Surrogate-model predictions

ML-estimated r2SCAN gives C migration by the interstitial mechanism in Ga2O3 [C2/m] (β-phase, charge -2) a rate-limiting migration barrier of 1.45 eV.
ML-predicted HSE06 predicts that Au substituting Si and migrating via a Si vacancy with charge -2 in SiC (4H) has a migration barrier of 3.45 eV.
estimated r2SCAN gives interstitial Co carrying total charge +3 in ZrO2 (monoclinic) an energy barrier for diffusion (excluding formation) of 3.26 eV.
ML-HSE06 predicts that vacancy-assisted P on O sites (with V_O) in the +1 charge state in TiO2 [I41/amd] (anatase) has a migration barrier of 2.15 eV.